Estimates for ideal, clean interfaces

surrogate r2SCAN+rVV10 run on P63/mcm Sc5Si3(10-10)/P63mc ZnO(11-20) interface (remark: this method failed a lab check: work of separation) finished: work of separation = 2.7 J/m²
surrogate r2SCAN+rVV10 run on Pnma Ni2Si(100)/P-3m1 BaMg2As2(0001) interface (remark: this method failed a lab check: work of separation) finished: work of separation = 2 J/m²
surrogate r2SCAN+rVV10 run on R-3m Sr2NBr(0001) on Cmcm InPO4(010) finished: work of separation = 1.1 J/m²
surrogate r2SCAN+rVV10 run on Fm-3m YSb(100)/I-42d MgSiAs2(101) interface (remark: this method failed a lab check: work of separation) finished: work of separation = 0.8 J/m²
surrogate r2SCAN+rVV10 run on Im-3m Mo(100)/P63/mcm Ti5Si3(10-10) interface finished: work of separation = 5 J/m²
surrogate r2SCAN+rVV10 run on Pnma Cs2S(001)/Pnma GdScO3(001) interface finished: work of separation = 0.4 J/m²
surrogate r2SCAN+rVV10 run on Im-3m K(100)/P-3m1 Sb2Te(0001) interface finished: work of separation = 0.8 J/m²
surrogate r2SCAN+rVV10 run on Fm-3m Ir(110) on Fdd2 TiP2S6(100) (remark: this method failed a lab check: work of separation) finished: work of separation = 1.8 J/m²
surrogate r2SCAN+rVV10 run on Sc(0001) on LaScO3(100) (orthorhombic perovskite structure) (remark: this method failed a lab check: a work of adhesion's change between two substrates) finished: work of separation = 2.2 J/m²
surrogate r2SCAN+rVV10 run on P63/mmc Dy(0001)/Fd-3m LaRh2(111) interface finished: work of separation = 2.8 J/m²
surrogate r2SCAN+rVV10 run on P42/mnm IrO2(110)/Fm-3m SnF3(100) interface (remark: this method failed a lab check: work of separation) finished: work of separation = 1.1 J/m²
surrogate r2SCAN+rVV10 run on Cmcm YGe(001)/P63/mcm Sc5Ge3(10-10) interface finished: work of separation = 2.3 J/m²
surrogate r2SCAN+rVV10 run on Im-3m W(100)/Pm-3m K3OI(110) interface (remark: this method failed a lab check: work of separation) finished: work of separation = 0.4 J/m²
surrogate r2SCAN+rVV10 run on Pm-3m NbIr3(100)/Pm-3m CuAu3(110) interface finished: work of separation = 3.7 J/m²
surrogate r2SCAN+rVV10 run on Pbcn W2C(101)/P4/mmm CoPt(101) interface finished: work of separation = 4 J/m²
surrogate r2SCAN+rVV10 run on R3m NiS(11-20)/I-42d CuBS2(101) interface (remark: this method failed a lab check: work of separation) finished: work of separation = 1 J/m²
surrogate r2SCAN+rVV10 run on AgMg(110)/V-ended V3Si(001) (A15 structure) (remark: this method has passed no lab check, and failed one on pairs that react) finished: work of separation = 2.4 J/m²
surrogate r2SCAN+rVV10 run on Au(001)/Nb2C(0001) (anti-CdI2 structure) (remark: this method has passed no lab check, and failed one on pairs that react) finished: work of separation = 4.2 J/m²
surrogate r2SCAN+rVV10 run on Fm-3m K2PdCl6(110)/F-43m InSb(110) interface finished: work of separation = 0.7 J/m²
surrogate r2SCAN+rVV10 run on F-43m SiC(110)/Pnma NaMgF3(001) interface finished: work of separation = 2.1 J/m²
surrogate r2SCAN+rVV10 run on Rh(111)/LiGaO2(100) (β-NaFeO2 structure) (remark: this method failed a lab check: a work of adhesion's change between two substrates) finished: work of separation = 2.1 J/m²
surrogate r2SCAN+rVV10 run on Fd-3m LiGa(100)/C2/m TiO(201) interface finished: work of separation = 2 J/m²
surrogate r2SCAN+rVV10 run on I-43d Y2C3(110)/Pm-3m SrZrO3(110) interface (remark: this method failed a lab check: work of separation) finished: work of separation = 1.8 J/m²
surrogate r2SCAN+rVV10 run on P-421c Pd4Se(100)/I-42d AgAlS2(103) interface (remark: this method failed a lab check: work of separation) finished: work of separation = 2 J/m²
surrogate r2SCAN+rVV10 run on Pm-3m ErMg(110) on F-43m ZnS(110) (remark: this method failed a lab check: work of separation) finished: work of separation = 2.1 J/m²
surrogate r2SCAN+rVV10 run on Pm-3m LaMg(110) on Im-3m Ta(110) finished: work of separation = 2.6 J/m²
surrogate r2SCAN+rVV10 run on I4/mmm VNi3(112)/P-6m2 MoC(10-10) interface finished: work of separation = 5.5 J/m²
surrogate r2SCAN+rVV10 run on Fm-3m KF(100) on Pnnm FeAs2(101) finished: work of separation = 0.3 J/m²
surrogate r2SCAN+rVV10 run on Fm-3m RbH(110)/Imma NiFe2O4(100) [spinel (110)] interface finished: work of separation = 1.1 J/m²
surrogate r2SCAN+rVV10 run on Ni(001) on Zr-ended ZrB2(0001) (aluminium diboride structure) (remark: this method has passed no lab check, and failed one on pairs that react) finished: work of separation = 5.1 J/m²
surrogate r2SCAN+rVV10 run on Fm-3m Ac(111)/P63/mmc ScTe(10-10) interface finished: work of separation = 1.1 J/m²
surrogate r2SCAN+rVV10 run on Fm-3m SrS(100)/F-43m DyNiSb(110) interface finished: work of separation = 0.8 J/m²